Q: What does ML-HSE06 with spin–orbit coupling give for InAs0.625P0.375/In0.625Al0.1875Ga0.1875As on InP(001) (remark: this method failed a lab check)?
A: The barrier height for electrons going from InAs₀.₆₂₅P₀.₃₇₅ to In₀.₆₂₅Al₀.₁₈₇₅Ga₀.₁₈₇₅As is 0.13 eV.

Task: estimate the ML-HSE06 with spin–orbit coupling result for the Cd₀.₆₂₅Zn₀.₃₇₅Se–In₀.₅₆₂₅Al₀.₁₈₇₅Ga₀.₂₅As heterointerface, strained to InP (001) (remark: this method failed a lab check).
Answer: barrier height for electrons going from Zn₀.₃₇₅Cd₀.₆₂₅Se to In₀.₅₆₂₅Al₀.₁₈₇₅Ga₀.₂₅As 0.01 eV

Task: estimate the ML-HSE06 with spin–orbit coupling result for the Ga₀.₁₈₇₅In₀.₈₁₂₅As–In₀.₂₅Al₀.₇₅As₀.₃₁₂₅Sb₀.₆₈₇₅ heterointerface, strained to GaSb (001) (remark: this method failed a lab check).
Answer: barrier height for electrons going from In₀.₈₁₂₅Ga₀.₁₈₇₅As to In₀.₂₅Al₀.₇₅As₀.₃₁₂₅Sb₀.₆₈₇₅ 1.31 eV

Q: What does ML-HSE06 with spin–orbit coupling give for the In₀.₂₅Al₀.₅₆₂₅Ga₀.₁₈₇₅As–Cd₀.₅Hg₀.₅S heterointerface, strained to InP (110) (remark: this method failed a lab check)?
A: The barrier height for electrons going from In₀.₂₅Al₀.₅₆₂₅Ga₀.₁₈₇₅As to Hg₀.₅Cd₀.₅S is -0.96 eV.

Task: estimate the ML-HSE06 with spin–orbit coupling result for Si0.0625Ge0.9375/Si0.78125Ge0.21875 on Ge(110) (remark: this method failed a lab check).
Answer: barrier height for electrons going from Si₀.₀₆₂₅Ge₀.₉₃₇₅ to Si₀.₇₈₁₂₅Ge₀.₂₁₈₇₅ -0.32 eV

Task: estimate the ML-HSE06 with spin–orbit coupling result for the Ge₀.₉₀₆₂₅Si₀.₀₉₃₇₅–Sn₀.₀₆₂₅Si₀.₉₃₇₅ heterointerface, strained to Ge (001) (remark: this method failed a lab check).
Answer: barrier height for electrons going from Si₀.₀₉₃₇₅Ge₀.₉₀₆₂₅ to Si₀.₉₃₇₅Sn₀.₀₆₂₅ -0.66 eV

Q: What does ML-HSE06 with spin–orbit coupling give for the Al₀.₀₆₂₅Ga₀.₉₃₇₅As₀.₄₃₇₅Sb₀.₅₆₂₅–GaSb₀.₇₅As₀.₂₅ heterointerface, strained to GaSb (001) (remark: this method failed a lab check)?
A: The barrier height for electrons going from Al₀.₀₆₂₅Ga₀.₉₃₇₅As₀.₄₃₇₅Sb₀.₅₆₂₅ to GaAs₀.₂₅Sb₀.₇₅ is 0.06 eV.

Q: What does ML-HSE06 with spin–orbit coupling give for Zn0.5625Cd0.4375Se/In0.125Ga0.875As0.125Sb0.875 on GaSb(110) (remark: this method failed a lab check)?
A: The barrier height for electrons going from Zn₀.₅₆₂₅Cd₀.₄₃₇₅Se to In₀.₁₂₅Ga₀.₈₇₅As₀.₁₂₅Sb₀.₈₇₅ is 0.40 eV.

Task: estimate the ML-HSE06 with spin–orbit coupling result for Si0.46875Ge0.53125/In0.25Al0.75P on Si0.15625Ge0.84375(001) (remark: this method failed a lab check).
Answer: barrier height for electrons going from Si₀.₄₆₈₇₅Ge₀.₅₃₁₂₅ to In₀.₂₅Al₀.₇₅P 0.04 eV

Task: estimate the ML-HSE06 with spin–orbit coupling result for the Zn₀.₁₈₇₅Cd₀.₈₁₂₅Se₀.₅₆₂₅Te₀.₄₃₇₅–ZnTe₀.₈₇₅Se₀.₁₂₅ heterointerface, strained to GaSb (001) (remark: this method failed a lab check).
Answer: barrier height for electrons going from Zn₀.₁₈₇₅Cd₀.₈₁₂₅Se₀.₅₆₂₅Te₀.₄₃₇₅ to ZnSe₀.₁₂₅Te₀.₈₇₅ 0.87 eV

Q: What does ML-HSE06 with spin–orbit coupling give for the Cd₀.₃₁₂₅Zn₀.₆₈₇₅Se–Zn₀.₅₆₂₅Mg₀.₄₃₇₅S₀.₁₂₅Se₀.₆₈₇₅Te₀.₁₈₇₅ heterointerface, strained to Zn₀.₇₅Cd₀.₂₅Se (001) (remark: this method failed a lab check)?
A: The barrier height for electrons going from Zn₀.₆₈₇₅Cd₀.₃₁₂₅Se to Zn₀.₅₆₂₅Mg₀.₄₃₇₅S₀.₁₂₅Se₀.₆₈₇₅Te₀.₁₈₇₅ is 0.50 eV.

Q: What does ML-HSE06 with spin–orbit coupling give for In0.0625Ga0.9375As/In0.125Ga0.875As on GaAs(110) (remark: this method failed a lab check)?
A: The barrier height for electrons going from In₀.₀₆₂₅Ga₀.₉₃₇₅As to In₀.₁₂₅Ga₀.₈₇₅As is -0.05 eV.

Q: What does ML-HSE06 with spin–orbit coupling give for the In₀.₁₂₅Ga₀.₈₇₅As₀.₆₈₇₅P₀.₃₁₂₅–AlSb₀.₅₆₂₅As₀.₄₃₇₅ heterointerface, strained to InP (001) (remark: this method failed a lab check)?
A: The barrier height for electrons going from In₀.₁₂₅Ga₀.₈₇₅As₀.₆₈₇₅P₀.₃₁₂₅ to AlAs₀.₄₃₇₅Sb₀.₅₆₂₅ is 0.61 eV.

Q: What does ML-HSE06 with spin–orbit coupling give for the In₀.₅Al₀.₁₂₅Ga₀.₃₇₅As–AlSb₀.₅As₀.₅ heterointerface, strained to InAs (001) (remark: this method failed a lab check)?
A: The barrier height for electrons going from In₀.₅Al₀.₁₂₅Ga₀.₃₇₅As to AlAs₀.₅Sb₀.₅ is 0.84 eV.

Task: estimate the ML-HSE06 with spin–orbit coupling result for the AlSb₀.₆₈₇₅As₀.₃₁₂₅–Ga₀.₅Al₀.₅Sb heterointerface, strained to InAs (001) (remark: this method failed a lab check).
Answer: barrier height for electrons going from AlAs₀.₃₁₂₅Sb₀.₆₈₇₅ to Al₀.₅Ga₀.₅Sb 0.17 eV

Q: What does ML-HSE06 with spin–orbit coupling give for the Cd₀.₈₇₅Hg₀.₁₂₅S–Ga₀.₅Al₀.₅P heterointerface, strained to InP (001) (remark: this method failed a lab check)?
A: The barrier height for electrons going from Hg₀.₁₂₅Cd₀.₈₇₅S to Al₀.₅Ga₀.₅P is 0.53 eV.